{"compound": "Ge₂ScTa", "space_group": "R3̄m", "method": "ML-r²SCAN", "estimated bandgap [eV]": 0.00}
{"compound": "K₂S₂₂Se₃", "space_group": "C2", "method": "ML-r2SCAN+rVV10", "estimated bandgap [eV]": 2.01}
{"compound": "O5Ir", "space_group": "C2/m", "method": "ML-r²SCAN", "estimated bandgap [eV]": 0.00}
{"compound": "FH₂NZn", "space_group": "I2₁2₁2₁", "method": "ML-r2SCAN+rVV10", "estimated bandgap [eV]": 3.66}
{"compound": "Hf₃N₈Nd₅", "space_group": "R3̄m", "method": "ML-r²SCAN", "modulus of rigidity [GPa]": 129}
{"compound": "cadmium silicon arsenide (CdSiAs₂)", "space_group": "I4̄2d", "system": "(110) face", "method": "ML-r2SCAN+rVV10", "VBM depth below vacuum [eV]": 5.43}
{"compound": "junction between AgNbO₃ and K₀.₅Na₀.₅TaO₃, coherently strained to (001)-oriented LaGaO₃", "method": "an ML model of a dielectric-dependent hybrid + SOC", "remark": "this method failed a lab check", "conduction band offset Ec(K₀.₅Na₀.₅TaO₃) − Ec(AgNbO₃) [eV]": 0.80}
{"compound": "Al₃Hf₃MnTi₂", "space_group": "P6̄2m", "method": "ML-r²SCAN", "bulk modulus B0 [GPa]": 117}